Surrogate-model predictions

{"compound": "I4/mmm Rb2HgO2(001)/F-43m InP(100) interface", "method": "ML-estimated r2SCAN+rVV10", "work of separation [J/m²]": 0.78}
{"compound": "P6/mmm TiB2(10-12)/P4/mmm SrNb4O6(001) interface", "method": "ML-estimated r2SCAN+rVV10", "work of separation [J/m²]": 2.64}
{"compound": "Fm-3m Ir2P(110) on P21/m MoTe2(001)", "method": "ML-estimated r2SCAN+rVV10", "work of separation [J/m²]": 1.24}
{"compound": "Pm-3m TiRu(110)/P-4m2 InGaAs2(100) [zincblende (110)] interface", "method": "ML-estimated r2SCAN+rVV10", "remark": "this method failed a lab check: work of separation", "work of separation [J/m²]": 2.69}
{"compound": "Cr(110) on LaPO4(001) (monazite structure)", "method": "ML-estimated r2SCAN+rVV10", "remark": "this method failed a lab check: a work of adhesion's change between two substrates", "work of separation [J/m²]": 1.29}
{"compound": "Pm-3m ThRh3(100) on Pbam PbZrO3(001)", "method": "ML-estimated r2SCAN+rVV10", "remark": "this method failed a lab check: work of separation", "work of separation [J/m²]": 2.46}
{"compound": "Fm-3m NdSb(100)/P4/mbm Hf3Si2(100) interface", "method": "ML-estimated r2SCAN+rVV10", "work of separation [J/m²]": 1.89}
{"compound": "Pm-3m Pd3Sn(111)/Cmcm NiB(110) interface", "method": "ML-estimated r2SCAN+rVV10", "work of separation [J/m²]": 2.86}
{"compound": "Pm-3m CoGa(110)/I4/mmm Na2HgO2(110) interface", "method": "ML-estimated r2SCAN+rVV10", "remark": "this method failed a lab check: work of separation", "work of separation [J/m²]": 0.93}
{"compound": "Fm-3m K2S(111) on F-43m AgI(111)B", "method": "ML-estimated r2SCAN+rVV10", "work of separation [J/m²]": 0.52}
{"compound": "P63/mmc ZrNi3(0001)/P-3m1 MgO2H2(0001) interface", "method": "ML-estimated r2SCAN+rVV10", "remark": "this method failed a lab check: work of separation", "work of separation [J/m²]": 0.85}
{"compound": "Fm-3m Pt(111)/Pm-3m ZrRu(110) interface", "method": "ML-estimated r2SCAN+rVV10", "work of separation [J/m²]": 4.76}
{"compound": "Pt(111) coating on Zr-ended CaZrO3(010)", "method": "ML-estimated r2SCAN+rVV10", "remark": "this method failed a lab check: a work of adhesion's change between two substrates", "work of separation [J/m²]": 1.49}
{"compound": "P-6m2 MoP(10-10) on Pm-3m FeRh(100)", "method": "ML-estimated r2SCAN+rVV10", "work of separation [J/m²]": 3.97}
{"compound": "C2/m Ni3Sn4(100) on Pnma LaBO3(100)", "method": "ML-estimated r2SCAN+rVV10", "remark": "this method failed a lab check: work of separation", "work of separation [J/m²]": 1.26}
{"compound": "Fm-3m Pd(100)/Pm-3n V3Ge(110) interface", "method": "ML-estimated r2SCAN+rVV10", "work of separation [J/m²]": 5.28}
{"compound": "I41/amd Sn(110)/P-421m BaTe3(101) interface", "method": "ML-estimated r2SCAN+rVV10", "remark": "this method failed a lab check: work of separation", "work of separation [J/m²]": 0.57}
{"compound": "Fm-3m ThN(100)/Fd-3m HfMo2(100) interface", "method": "ML-estimated r2SCAN+rVV10", "work of separation [J/m²]": 3.65}
{"compound": "I41/a CaMoO4(001)/P63/m Si3N4(10-10) interface", "method": "ML-estimated r2SCAN+rVV10", "work of separation [J/m²]": 1.42}
{"compound": "Fm-3m Ir(110)/R-3c Ga2O3(01-12) interface", "method": "ML-estimated r2SCAN+rVV10", "remark": "this method failed a lab check: work of separation", "work of separation [J/m²]": 2.32}
{"compound": "Cmcm YSi(001) on Pnma LaGaO3(100)", "method": "ML-estimated r2SCAN+rVV10", "remark": "this method failed a lab check: work of separation", "work of separation [J/m²]": 1.48}
{"compound": "Pm-3m TiRu(110)/Fm-3m AcH2(110) interface", "method": "ML-estimated r2SCAN+rVV10", "work of separation [J/m²]": 2.3}
{"compound": "Pm-3m VTc(110)/Ima2 Ca2Al2O5(010) interface", "method": "ML-estimated r2SCAN+rVV10", "remark": "this method failed a lab check: work of separation", "work of separation [J/m²]": 2.03}
{"compound": "I4/m Ti5Se4(100)/P-3m1 ZrTe2(0001) interface", "method": "ML-estimated r2SCAN+rVV10", "work of separation [J/m²]": 0.4}
{"compound": "Fm-3m BaSe(100) on P42/mnm ZnF2(101)", "method": "ML-estimated r2SCAN+rVV10", "work of separation [J/m²]": 0.8}
{"compound": "Fm-3m NdSe(100) on Fm-3m TaN(100)", "method": "ML-estimated r2SCAN+rVV10", "work of separation [J/m²]": 1.33}
{"compound": "Pnma ZrPtGe(100)/P21/c Bi2O3(10-1) interface", "method": "ML-estimated r2SCAN+rVV10", "remark": "this method failed a lab check: work of separation", "work of separation [J/m²]": 3.29}
{"compound": "P-6m2 ZrTe(10-10)/P31c Si3N4(10-10) interface", "method": "ML-estimated r2SCAN+rVV10", "remark": "this method failed a lab check: work of separation", "work of separation [J/m²]": 0.75}
{"compound": "P63/mmc Tl(10-10)/P4/mmm K2PtCl4(100) interface", "method": "ML-estimated r2SCAN+rVV10", "remark": "this method failed a lab check: work of separation", "work of separation [J/m²]": 0.25}
{"compound": "P41212 SiO2(001)/Pna21 LiB3O5(100) interface", "method": "ML-estimated r2SCAN+rVV10", "work of separation [J/m²]": 1.8}
{"compound": "Fd-3m Lu2Sn2O7(110)/F-43m LiAlGe(110) interface", "method": "ML-estimated r2SCAN+rVV10", "work of separation [J/m²]": 1.42}
{"compound": "I-4 Ni3P(101)/Pnnm RuSb2(110) interface", "method": "ML-estimated r2SCAN+rVV10", "remark": "this method failed a lab check: work of separation", "work of separation [J/m²]": 2.49}